formula, space group, theory, predicted minimum direct band gap with spin-orbit coupling [eV]
SrPaF7 (strontium protactinium fluoride), P-1, ML-HSE06, 6.2
C10H10Br8N2Sn, P-1, ML-HSE06, 3.2
Cs2Hf2SnS6, P63/mmc, ML-r²SCAN, 1.9
C12H10Cl2HgRu2, P-1, ML-r²SCAN+rVV10, 2.3